Estimates for ideal, clean interfaces

surrogate r2SCAN+rVV10 predicts that face-centered cubic Al (100)/tetragonal MgSiAs2 (101) (remark: this method failed a lab check: work of separation) has a work of separation of 1 J/m².
surrogate r2SCAN+rVV10 gives cubic Co2MnGa (111)/tetragonal Ba2Nb5O9 (001) a work of separation of 2.1 J/m².
surrogate r2SCAN+rVV10 gives Fm-3m DyH2(111) on Pnma SrCaSi(001) (remark: this method failed a lab check: work of separation) a work of separation of 1 J/m².
surrogate r2SCAN+rVV10 gives body-centered cubic Nb (110)/rhombohedral PtTe (0001) a work of separation of 2.3 J/m².